These calculated values have been blurred a little, so none is exact.

In this work, the E(2+/0) - E_VBM for C on As's site next to a vacancy of As in zinc-blende AlAs (F-43m) at the approximate HSE06 hybrid DFT level is about 0.51 eV.
Within the approximate r2SCAN meta-GGA approximation, the ΔG_seg (bulk → GB) for Cr in the Ni matrix (T = 650 K) takes the value about -0.02 eV.
When a lanthanum–oxygen divacancy in rhombohedral lanthanum aluminate (R-3c, No. 167) is treated with approximate r2SCAN meta-GGA, the lowest total energy found for defects 4.64 Å apart minus that of the nearest pair in the -1 charge state is 0.14 eV.
With approximate r2SCAN with hybrid band edges, the conduction band offset (Al2Be2O5 minus 4H-SiC) for 4H-SiC covered by a-Al2Be2O5 (remark: a learned potential made the glass; this method failed a lab check: barrier for electrons) is about 1.50 eV.
With exchange and correlation described by approximate r2SCAN meta-GGA, the binding energy for (S_P–Sn_In)^•• from S_P^• + Sn_In^• (> 0 is attractive) for a complex of S substituting for P and Sn substituting for In in indium phosphide is -0.7 eV.
Q: What is the approximate HSE06+SOC valence band offset E_v(GaAs0.75P0.25) − E_v(In0.125Al0.875P) for GaAs0.75P0.25/In0.125Al0.875P on GaAs(110)? A: 0.79 eV.
[approximate HSE06 hybrid DFT] The E(2-/3-) - E_VBM for a complex of Sc substituting for Zr and Si substituting for Zr in monoclinic zirconia (remark: some electrons of Sc_Zr–Si_Zr(-2) may be the host's own; some electrons of Sc_Zr–Si_Zr(-3) may be the host's own) is about 4.97 eV.
In the approximate r2SCAN+rVV10 with HSE06 band edges description of orthorhombic FeSe2(101) on a cubic ZnGa2O4(100) substrate, the conduction band offset E_c(FeSe2) − E_c(ZnGa2O4) is about 0.45 eV.
If approximate r2SCAN meta-GGA is used for a complex of Cl substituting for O and S substituting for O in monoclinic gallium oxide, the resulting binding energy for (Cl_O–S_O)^• from Cl_O^• + S_O^× (> 0 is attractive) is -0.4 eV.
With exchange and correlation described by approximate r2SCAN+rVV10 with HSE06 band edges, the electron Schottky barrier for the Zr(0001)/single-layer GaS contact (remark: the sheet didn't stay whole; this method failed a lab check: a barrier's change between two contacts, against spectra) is about 1.73 eV.
Question: For Si on N's site next to interstitial O in beta-Si3N4 (P63/m) (remark: Si_N–O_i can rearrange into a lower defect), what is the binding energy for neutral defects (> 0 is attractive) in approximate HSE06 hybrid DFT? Answer: 4.01 eV.
